Learned estimates of DFT results for known or invented materials.

We ran ML-r2SCAN on IrZn in No. 221 (remark: without LO-TO splitting) and found that its highest-frequency Γ mode without LO–TO splitting is 195 cm-1. When Pb3CdF8 in No. 221 is calculated with ML-r2SCAN (remark: without LO-TO splitting), the highest-frequency Γ mode without LO–TO splitting is 350 cm-1. When CaMnPd3O8 in No. 166 is calculated with ML-r²SCAN+U (remark: without LO-TO splitting), the highest-frequency Γ mode without LO–TO splitting is 598 cm-1. When Tl9Bi6Sb5Se15 in No. 2 is calculated with ML-r²SCAN+rVV10 (remark: without LO-TO splitting), the highest-frequency Γ mode without LO–TO splitting is 188 cm-1. We ran ML-r2SCAN on KMoO2(VO4) in No. 62 (remark: without LO-TO splitting) and found that its highest-frequency Γ mode without LO–TO splitting is 1045 cm-1. We ran ML-r2SCAN on Ca2Mg4Sn6Sb3P9 in No. 6 (remark: without LO-TO splitting) and found that its highest-frequency Γ mode without LO–TO splitting is 363 cm-1. We ran ML-r²SCAN+rVV10 on BaOS in No. 2 (remark: without LO-TO splitting) and found that its highest-frequency Γ mode without LO–TO splitting is 893 cm-1. When Sb17W3O34 in No. 1 is calculated with ML-r²SCAN+U (remark: without LO-TO splitting), the highest-frequency Γ mode without LO–TO splitting is 910 cm-1. We ran ML-r2SCAN on Zn4OS3 in No. 215 (remark: without LO-TO splitting) and found that its highest-frequency Γ mode without LO–TO splitting is 406 cm-1. When Li3SbO4 in Pmn21 is calculated with ML-r2SCAN (remark: without LO-TO splitting), the highest-frequency Γ mode without LO–TO splitting is 744 cm-1. We ran ML-r2SCAN on Mn3Ga in No. 225 (remark: without LO-TO splitting) and found that its highest-frequency Γ mode without LO–TO splitting is 233 cm-1. We ran ML-r²SCAN+rVV10 on Sc4SbPSe2 in No. 10 (remark: without LO-TO splitting) and found that its highest-frequency Γ mode without LO–TO splitting is 308 cm-1. We ran ML-HSE06 on Ru5WO13 in No. 5 (remark: without LO-TO splitting) and found that its highest-frequency Γ mode without LO–TO splitting is 817 cm-1. We ran ML-HSEsol on Pa2Mo2O11 in No. 2 (remark: without LO-TO splitting) and found that its highest-frequency Γ mode without LO–TO splitting is 1004 cm-1. We ran ML-r2SCAN on Ra2Cu(OH)6 in P21/c (remark: without LO-TO splitting) and found that its highest-frequency Γ mode without LO–TO splitting is 3775 cm-1. We ran ML-r2SCAN on NiVO3Cl in Pnma (remark: without LO-TO splitting) and found that its highest-frequency Γ mode without LO–TO splitting is 960 cm-1. When BaCrO3 in No. 20 is calculated with ML-r2SCAN (remark: without LO-TO splitting), the highest-frequency Γ mode without LO–TO splitting is 735 cm-1. When Cu2VO4 in C2/m is calculated with ML-r2SCAN (remark: without LO-TO splitting), the highest-frequency Γ mode without LO–TO splitting is 745 cm-1. We ran ML-r2SCAN on Li2Sc2SnGe in P-3m1 (remark: without LO-TO splitting) and found that its highest-frequency Γ mode without LO–TO splitting is 367 cm-1. We ran ML-r2SCAN on VF3 in No. 150 (remark: without LO-TO splitting) and found that its highest-frequency Γ mode without LO–TO splitting is 614 cm-1. When Pb2MgO3 in No. 62 is calculated with ML-r2SCAN (remark: without LO-TO splitting), the highest-frequency Γ mode without LO–TO splitting is 584 cm-1. We ran ML-HSEsol on Be3Zn3GeSe7 in No. 87 (remark: without LO-TO splitting) and found that its highest-frequency Γ mode without LO–TO splitting is 540 cm-1. We ran ML-r2SCAN on Rb3KNp2Te6 in C2/m (remark: without LO-TO splitting) and found that its highest-frequency Γ mode without LO–TO splitting is 155 cm-1. We ran ML-r2SCAN on K2YScO4 in No. 166 (remark: without LO-TO splitting) and found that its highest-frequency Γ mode without LO–TO splitting is 563 cm-1.